Machine-learning estimates, not calculations

Im-3m W(110) on I4/mmm NbGa3(101) was studied in ML-predicted r2SCAN+rVV10, where its work of separation per unit area equals 4.1 J m-2.